Estimates for ideal, clean interfaces

- film of TiSi2(001) [Cmcm] on rhombohedral PtTe(0001): estimated r2SCAN+rVV10 work of separation per unit area 1 J/m2
- film of CsCl-type NdCd(110) on L21 Co2FeAl(110): estimated r2SCAN+rVV10 work of separation per unit area 3.1 J/m2
- film of orthorhombic Ag3Sn(100) on α-Pt2Si(100): estimated r2SCAN+rVV10 work of separation per unit area 2.3 J/m2
- film of tetragonal TiAl3(112) on anti-ThCr2Si2-type Gd2BiO2(101): estimated r2SCAN+rVV10 work of separation per unit area 1.3 J/m2